Machine-learning estimates, not calculations

Compound	Functional	Work of separation W$_{sep}$ [J m⁻²]
monoclinic NbAs$_2$(001)/C49 ZrSi$_2$(021) interface	surrogate r2SCAN+rVV10	2.64